Properties predicted by machine learning for known or invented materials.

(11-20)-oriented Ba1 Ga1 Lu1 O4 surface (space group R3m)
functional: ML-RPBE
OH adsorption energy using the revised PBE functional of Hammer, Hansen and Nørskov: 0.7 eV

Li2 Si2 Te7 Tl2 (space group I4/mcm)
functional: ML-r²SCAN
r2SCAN electronic dielectric constant: 10

InAlN2 (space group Pna21), Ni on In's site
functional: ML-r2SCAN with HSE06 band edges
remark: further charges may be stable
(0/−1) CTL above the VBM: 2.0 eV

At2 Ga10 I3 O20 Tb5 (space group Pnma)
functional: ML-r²SCAN
remark: without LO-TO splitting
highest Γ-point phonon frequency: 795 1/cm